At the ML-r²SCAN+rVV10 level, Cu(001) on Li2O(111) (antifluorite structure) (remark: this method failed a lab check) shows a work of interfacial separation per unit area of 0.67 J m⁻².
At the ML-r²SCAN+rVV10 level, the interface between Rh(111) and Pt2Si(112) (ThH2 structure) (remark: this method failed a lab check) shows a work of interfacial separation per unit area of 3.86 J m⁻².
According to ML-r²SCAN+rVV10, CoAl(110) on N-ended MoN(11−20) (δ-MoN structure) (remark: this method failed a lab check) has a work of interfacial separation per unit area of 2.35 J m⁻².
At the ML-r²SCAN+rVV10 level, the interface between Os(0001) and LaScO3(100) (orthorhombic perovskite structure) (remark: this method failed a lab check) shows a work of interfacial separation per unit area of 1.70 J m⁻².
According to ML-r²SCAN+rVV10, the interface between Sn(100) and NaF(110) (rock salt structure) (remark: this method failed a lab check) has a work of interfacial separation per unit area of 0.36 J m⁻².
According to ML-r²SCAN+rVV10, the interface between Sr(111) and RuSi(110) (caesium chloride structure) (remark: this method failed a lab check) has a work of interfacial separation per unit area of 2.11 J m⁻².
At the ML-r²SCAN+rVV10 level, the interface between Bi(0001) and TiAl-terminated Ti3AlN(001) (antiperovskite structure) (remark: this method failed a lab check) shows a work of interfacial separation per unit area of 1.28 J m⁻².
According to ML-r²SCAN+rVV10, Ni(111) on Mo2C(110) (ζ-Fe2N structure) (remark: this method failed a lab check) has a work of interfacial separation per unit area of 4.20 J m⁻².
At the ML-r²SCAN+rVV10 level, the interface between La(111) and SrHfO3(001) (orthorhombic perovskite structure) (remark: this method failed a lab check) shows a work of interfacial separation per unit area of 1.54 J m⁻².
According to ML-r²SCAN+rVV10, La(001) on TaN(10−11) (ε-TaN structure) (remark: this method failed a lab check) has a work of interfacial separation per unit area of 2.87 J m⁻².
At the ML-r²SCAN+rVV10 level, the interface between Cu3Au(111) and NbSi2(11−21) (C40 structure) (remark: this method failed a lab check) shows a work of interfacial separation per unit area of 2.94 J m⁻².
According to ML-r²SCAN+rVV10, the interface between CuPd(110) and LaPO4(010) (monazite structure) (remark: this method failed a lab check) has a work of interfacial separation per unit area of 0.69 J m⁻².
According to ML-r²SCAN+rVV10, the interface between CoAl(110) and HfN(001) (rock salt structure) (remark: this method failed a lab check) has a work of interfacial separation per unit area of 3.07 J m⁻².
At the ML-r²SCAN+rVV10 level, the interface between Al(001) and Ti2N(111) (anti-rutile structure) (remark: this method failed a lab check) shows a work of interfacial separation per unit area of 2.44 J m⁻².
According to ML-r²SCAN+rVV10, the interface between Y(0001) and BeAl2O4(100) (olivine structure) (remark: this method failed a lab check) has a work of interfacial separation per unit area of 2.21 J m⁻².
According to ML-r²SCAN+rVV10, the interface between Sn(100) and Ga2O3(11−20) (corundum structure) (remark: this method failed a lab check) has a work of interfacial separation per unit area of 0.64 J m⁻².